Source of all values: a machine-learned model estimating the named method's output, not calculations or measurements. Some random noise has been added.

The energy of segregation (dopant at the optimal interface site minus dopant in the semiconductor) for the amorphous Ta0.6Si0.4O2.3/Si(001) heterointerface hosting Zn substituting for Si (remark: an idealized interface; a learned potential made the glass), according to ML-predicted r2SCAN, is 0.3 eV.
With ML-predicted r2SCAN, the segregation energy (negative when the best interface site is more stable than a site inside the semiconductor) for an interstitial Ta atom in the interfacial region of BaSi/Si(001) (remark: an idealized interface) is -1.6 eV.
Result for amorphous PrYO3 on Ge(001) with the Ag_i defect at the interface (remark: an idealized interface; a learned potential made the glass), ML-predicted r2SCAN level, dopant segregation energy (positive if the dopant prefers the semiconductor interior to every interface site): -1.0 eV.
For reference, the ML-predicted r2SCAN interfacial segregation energy for the LaGe/Si(110) interface with interstitial Na (remark: an idealized interface) is -1.24 eV.
For Cu at an interstitial site at the interface that SiGe(001) forms with V3Ge (remark: an idealized interface), the ML-predicted r2SCAN segregation energy (negative when the best interface site is more stable than a site inside the semiconductor) is -1.9 eV.
Density functional theory with ML-predicted r2SCAN puts the dopant segregation energy (positive if the dopant prefers the semiconductor interior to every interface site) for an extra N atom between lattice sites at the junction of Mo (bcc) and Si(110) (remark: an idealized interface) at -1.7 eV.
Method: ML-predicted r2SCAN; property: segregation energy; structure: the B interstitial sitting between the Zr3Si2 (U3Si2 type) film and the Ge(111) surface (remark: an idealized interface); value: about -3.6 eV.
The interface segregation energy (referenced to the dopant inside the semiconductor, negative if the best interface site attracts it) that ML-predicted r2SCAN assigns to one vanadium atom in an interstitial position at the amorphous SiO1.22N0.52/Si(001) interface (remark: an idealized interface; a learned potential made the glass) is 0.0 eV.
